Estimates, from a fitted model

ML-estimated band gap [eV]:
Zn2AlAgSe4: 2.37
DyTa0.08V0.92O4: 3.70
LaVTe3O10: 2.98
orthorhombic MgZnSnSe4 (Fdd2): 1.93
K6SrCu3Mo3S13: 2.15
KP(SO4)2: 7.44
TlGaP2Se6: 2.13
Te0.94N0.06I4: 1.25